| crystal | theory | remark | static dielectric constant |
|---|---|---|---|
| amorphous Ti72Ta28 oxynitride with 37% N | ML-r2SCAN meta-GGA | a learned potential made the glass | 32.3 |
| amorphous Si0.48Zr0.24La0.17Sr0.11O0.83N0.65 | ML-r2SCAN meta-GGA | a learned potential made the glass | 15.6 |
| amorphous Se73Sb13Ge10As4 | ML-r2SCAN meta-GGA | a learned potential made the glass | 12.7 |
| amorphous P2O5-BaO (molar ratio 57.5:42.5) | ML-r2SCAN meta-GGA | a learned potential made the glass | 7.32 |